We used a machine-learned model to estimate what the named method would give for every value below; these are not calculations or measurements. Some random noise has been added.

Modelling a single Sb2C2V defect in diamond cubic elemental silicon (#227) (remark: all defects neutral) with ML-estimated HSE06, one finds that the overall binding energy is 4.45 eV.
Checked the ML-estimated HSE06 total binding energy (energy released on assembling the neutral cluster from isolated neutral defects) for a vacant site bordered by one B and three Sb in substitutional positions in germanium and got about 4.6 eV.
The ML-estimated HSE06 value of the E_bind for neutral pair from neutral constituents (energy cost of separating the pair) for a nearest-neighbor B_i–N_Ge pair in germanium is about 4.0 eV.
The ML-estimated HSE06 prediction for the E_b for neutral defects (energy cost of separating the pair) of La substituting for Ge paired with a Hf interstitial in zinc blende Si0.5Ge0.5 (an ordered alloy) is 2.8 eV.
Applied to Y on Si's site next to interstitial Ta in diamond cubic Si (Fd-3m), ML-estimated HSE06 gives the binding energy (positive if they attract) (between neutral defects) as 2.6 eV.
The cumulative binding energy obtained with ML-estimated HSE06 for a complex of one vacancy and two Al and one Zn on adjoining lattice sites in diamond-cubic Ge (remark: all defects neutral) is 1.99 eV.
With the ML-estimated HSE06 functional, the binding energy E_b for neutral pair from neutral constituents (positive if bound) for a defect pair of a vacant Ge site and Si-site Se (Va_Ge–Se_Si) in zincblende SiGe (F-43m, #216, ordered arrangement of the alloy atoms) works out to about 1.94 eV.
For the vacancy-centred NTe3V cluster in diamond cubic Si (Fd-3m), the total binding energy (energy released on assembling the neutral cluster from isolated neutral defects) expected from ML-estimated HSE06 is 11.0 eV.
As for the dopant-decorated vacancy BiSn2V in silicon-I, the vacancy-dopant cluster binding energy (amount by which the neutral cluster lies below all its isolated neutral parts) with ML-estimated HSE06 comes out at 3.78 eV.
As for a N–S defect pair (N_{Si}–S_{i}) in silicon, the pairing energy (neutral pair from neutral constituents, positive = bound) with ML-estimated HSE06 comes out at 2.53 eV.
For an interstitial Nb atom added to a complex of one vacancy and four C on adjoining lattice sites in α-Ge (remark: all defects neutral), we find the ML-estimated HSE06 interstitial-to-cluster binding energy to be 5.10 eV.
What does ML-estimated HSE06 give for the binding energy of the complex (positive means attraction) for neutral pair from neutral constituents of substitutional Cu on the Ge site adjacent to interstitial Cu in zinc-blende Si₀.₅Ge₀.₅ (No. 216, ordered alloy phase)? 1.4 eV.
At the ML-estimated HSE06 level, the binding energy (positive if they attract) (between neutral defects) for the O-Co pair (O_i–Co_Ge) in α-Ge is about 0.5 eV.
In ML-estimated HSE06, the stepwise interstitial binding energy associated with the Co_i defect attached to a vacancy decorated with one As on adjacent substitutional sites in diamond cubic Si (remark: all defects neutral) is 3.9 eV.
